Machine-learning estimates, not calculations

Task: estimate the estimated r²SCAN+rVV10 result for rhombohedral NaHoS$_{2}$(10$\bar{1}$4) with a tetragonal CuInS$_{2}$(110) overlayer.
Answer: work of interfacial separation 0.66 J/m²

Q: What does estimated r²SCAN+rVV10 give for orthorhombic BaTiO$_{3}$(010) with a body-centered tetragonal In(110) overlayer (remark: this method failed a lab check: work of separation)?
A: The work of interfacial separation is 0.64 J/m².

Task: estimate the estimated r²SCAN+rVV10 result for rhombohedral Ni$_{3}$Se$_{2}$(10$\bar{1}$1) with a MAX-phase Ti$_{2}$GaN(10$\bar{1}$1) overlayer.
Answer: work of interfacial separation 2.04 J/m²

Q: What does estimated r²SCAN+rVV10 give for rhombohedral InF$_{3}$(01$\bar{1}$2) with a layered LiNbO$_{2}$(0001) overlayer?
A: The work of interfacial separation is 1.09 J/m².

Task: estimate the estimated r²SCAN+rVV10 result for vacancy-ordered double perovskite Cs$_{2}$ZrCl$_{6}$(100) with a c-BN(110) overlayer.
Answer: work of interfacial separation 0.21 J/m²

Q: What does estimated r²SCAN+rVV10 give for tetragonal CrO$_{2}$(100) with a hexagonal NdGa$_{2}$(0001) overlayer?
A: The work of interfacial separation is 3.58 J/m².

Task: estimate the estimated r²SCAN+rVV10 result for tetragonal Cu$_{2}$CdSiTe$_{4}$(001) with a rock-salt LiF(100) overlayer.
Answer: work of interfacial separation 0.26 J/m²

Q: What does estimated r²SCAN+rVV10 give for orthorhombic CoB(110) with a monoclinic TaSe$_{3}$(001) overlayer?
A: The work of interfacial separation is 1.67 J/m².

Task: estimate the estimated r²SCAN+rVV10 result for paraelectric BaAl$_{2}$O$_{4}$(0001) with a cubic YPt$_{3}$(111) overlayer (remark: this method failed a lab check: work of separation).
Answer: work of interfacial separation 1.83 J/m²

Q: What does estimated r²SCAN+rVV10 give for tetragonal CdSiAs$_{2}$(110) with a L10 MnPt(110) overlayer (remark: this method failed a lab check: work of separation)?
A: The work of interfacial separation is 2.05 J/m².

Task: estimate the estimated r²SCAN+rVV10 result for L21 Co$_{2}$FeAl(111) with a γ′-Cu$_{3}$Al(021) overlayer.
Answer: work of interfacial separation 3.9 J/m²

Task: estimate the estimated r²SCAN+rVV10 result for orthorhombic Ca$_{2}$Ge(001) with a cubic ZrB$_{12}$(100) overlayer (remark: this method failed a lab check: work of separation).
Answer: work of interfacial separation 2.15 J/m²

Task: estimate the estimated r²SCAN+rVV10 result for γ′-Cu$_{3}$Al(100) with a fcc Ac(111) overlayer.
Answer: work of interfacial separation 2.51 J/m²

Task: estimate the estimated r²SCAN+rVV10 result for trigonal NiTe$_{2}$(0001) with a hexagonal AuSn(0001) overlayer.
Answer: work of interfacial separation 0.98 J/m²

Task: estimate the estimated r²SCAN+rVV10 result for orthorhombic BaBr$_{2}$(100) with a cubic PdCu$_{3}$(100) overlayer (remark: this method failed a lab check: work of separation).
Answer: work of interfacial separation 0.61 J/m²

Task: estimate the estimated r²SCAN+rVV10 result for Hf(0001) on LaInO3(100) (orthorhombic perovskite structure) (remark: this method failed a lab check: a work of adhesion's change between two substrates).
Answer: work of separation (WoS) 3.87 J/m²

Q: What does estimated r²SCAN+rVV10 give for CoAl(110) on PdCoO2(01−12) (delafossite structure) (remark: this method has passed no lab check, and failed one on pairs that react)?
A: The work of separation (WoS) is 2.67 J/m².

Task: estimate the estimated r²SCAN+rVV10 result for rhombohedral CaSnF$_{6}$(01$\bar{1}$2) with a rhombohedral Ni$_{3}$Se$_{2}$(01$\bar{1}$2) overlayer (remark: this method failed a lab check: work of separation).
Answer: work of interfacial separation 0.42 J/m²

Task: estimate the estimated r²SCAN+rVV10 result for orthorhombic InGaN$_{2}$(100) [wurtzite (11-20)] with a cubic RbF(100) overlayer.
Answer: work of interfacial separation 0.97 J/m²

Task: estimate the estimated r²SCAN+rVV10 result for tetragonal CuGaSe$_{2}$(103) with a tetragonal CuInS$_{2}$(103) overlayer.
Answer: work of interfacial separation 1.47 J/m²

Task: estimate the estimated r²SCAN+rVV10 result for P-3m1 ZrTe2(0001) on R-3m KHoS2(0001) (remark: this method failed a lab check: work of separation).
Answer: work of interfacial separation 0.3 J/m²

Q: What does estimated r²SCAN+rVV10 give for wurtz-stannite Cu$_{2}$ZnSiS$_{4}$(010) with an AlB2-type YSi$_{2}$(11$\bar{2}$0) overlayer (remark: this method failed a lab check: work of separation)?
A: The work of interfacial separation is 0.76 J/m².

Task: estimate the estimated r²SCAN+rVV10 result for orthorhombic SrHfO$_{3}$(010) with a cubic SrO(100) overlayer.
Answer: work of interfacial separation 1.2 J/m²

Q: What does estimated r²SCAN+rVV10 give for orthorhombic Ru$_{5}$Si$_{3}$(110) with a cubic Ba$_{3}$SnO(100) overlayer?
A: The work of interfacial separation is 2.24 J/m².

Task: estimate the estimated r²SCAN+rVV10 result for rhombohedral MoS$_{2}$(0001) with a cubic SrTl(111) overlayer (remark: this method failed a lab check: work of separation).
Answer: work of interfacial separation 1.13 J/m²

Q: What does estimated r²SCAN+rVV10 give for trigonal SrMg$_{2}$As$_{2}$(0001) with a fluorite-type PtIn$_{2}$(111) overlayer (remark: this method failed a lab check: work of separation)?
A: The work of interfacial separation is 1.57 J/m².

Task: estimate the estimated r²SCAN+rVV10 result for I-4 Ni3P(110) on Pm-3m TbMg(110).
Answer: work of interfacial separation 2.96 J/m²

Q: What does estimated r²SCAN+rVV10 give for B2 VTc(100) with a δ-NbN(100) overlayer?
A: The work of interfacial separation is 5.77 J/m².

Q: What does estimated r²SCAN+rVV10 give for Cu3Au-type PaIr$_{3}$(100) with an orthorhombic Ta$_{3}$S$_{2}$(010) overlayer?
A: The work of interfacial separation is 1.67 J/m².

Q: What does estimated r²SCAN+rVV10 give for monoclinic Al$_{2}$O$_{3}$(100) with a tetragonal Cu$_{2}$ZnGeSe$_{4}$(001) overlayer?
A: The work of interfacial separation is 0.43 J/m².

Q: What does estimated r²SCAN+rVV10 give for orthorhombic Ti$_{6}$Ge$_{5}$(010) with a cubic LaRh$_{2}$(110) overlayer?
A: The work of interfacial separation is 3.75 J/m².

Q: What does estimated r²SCAN+rVV10 give for tetragonal MnIr(101) with an orthorhombic SrSn(001) overlayer?
A: The work of interfacial separation is 1.95 J/m².